Values estimated by a neural network for possibly hypothetical materials (not calculations)

ML-r2SCAN+rVV10 predicts that the (01-12) facet of MgZn2As2 (magnesium zinc arsenide) (P-3m1, #164) has a surface formation energy of 0.71 J m⁻².